| Formula | Symmetry | System | Method | Remark | Result |
|---|---|---|---|---|---|
| YCuZrS4 | Imma | - | ML-DFT-r2SCAN | - | vibrational free energy (298 K) -11 meV/atom |
| P6/mmm LaCu2(0001) on Im-3m Nb(110) | - | - | ML-r2SCAN+rVV10 | - | shortest distance across 2.54 Å |
| Ca5AgGa2 intermetallic | #140 | - | ML-DFT-r2SCAN | - | rms Fermi velocity 3.02 ×10⁵ m/s |
| tin(II) selenide | #62 | Zn(Sn) center, growth conditions giving the lowest defect formation energy | ML-r2SCAN+rVV10 with HSE06 band edges | further charges may be stable | formation energy with Fermi level at valence band top (charge 0) 0.90 eV |
| a-In0.45Ga0.35Sn0.2O1.6 | - | - | ML-r2SCAN+rVV10 | a learned potential made the glass | mean bond length 2.058 Å |
| Ca2ZrIr4Ga3 | P-4m2 | - | ML-DFT-r2SCAN | - | lowest plasma frequency 2.32 eV |
| NaPrSe2 | R-3m | - | ML-r2SCAN and r2SCAN+rVV10 | - | reflectance below the gap 0.165 |
| As4Be2GeSn | #82 | Al(Be) center | ML-DFT-HSE06 | further charges may be stable | transition level below conduction band (+1/0) 0.03 eV |